crystal & method & density [g/cm³] \\
\hline
amorphous As32Ga4Si6Se58 & an ML model of a learned potential & 4.08 \\
melt-quenched amorphous SiO$_{2}$–Y$_{2}$O$_{3}$–La$_{2}$O$_{3}$ (67.5 mol% SiO$_{2}$, 16.6 mol% Y$_{2}$O$_{3}$, 15.9 mol% La$_{2}$O$_{3}$) & an ML model of a learned potential & 4.15 \\
melt-quenched amorphous As$_{33}$Sb$_{19}$S$_{48}$ (at.%) & an ML model of a learned potential & 3.73 \\
melt-quenched amorphous Ge$_{32}$Te$_{53}$Se$_{15}$ (at.%) & an ML model of a learned potential & 5.05 \\
amorphous Ta33Mg31Si28La8 oxynitride with 23% N & an ML model of a learned potential & 5.34 \\
melt-quenched amorphous As$_{37}$Sb$_{11}$Te$_{52}$ (at.%) & an ML model of a learned potential & 5.55 \\
melt-quenched amorphous SiO$_{2}$–Al$_{2}$O$_{3}$–TiO$_{2}$ (74.9 mol% SiO$_{2}$, 17 mol% Al$_{2}$O$_{3}$, 8.2 mol% TiO$_{2}$) & an ML model of a learned potential & 2.35 \\
amorphous As18Ga82 & an ML model of a learned potential & 4.78 \\
melt-quenched amorphous SiO$_{2}$–MgO–Al$_{2}$O$_{3}$–Ta$_{2}$O$_{5}$ (61.4 mol% SiO$_{2}$, 25 mol% MgO, 9.1 mol% Al$_{2}$O$_{3}$, 4.5 mol% Ta$_{2}$O$_{5}$) & an ML model of a learned potential & 2.95 \\
amorphous Al51Si26Mg18Ti5 oxide & an ML model of a learned potential & 2.71 \\
melt-quenched amorphous Si$_{0.51}$Ta$_{0.49}$O$_{1.39}$N$_{0.57}$ & an ML model of a learned potential & 5.10 \\
melt-quenched amorphous Si$_{0.65}$Sr$_{0.35}$O$_{0.82}$N$_{0.55}$ & an ML model of a learned potential & 3.42 \\